Y2NBr2Cl (C2/m), at 300 K
functional: ML-r²SCAN+rVV10
κL (isotopically pure): 3.9 W/m·K

Na3Li3Ag2Au2 (P6/mmm)
functional: ML-r²SCAN
plasma energy: 5.15 eV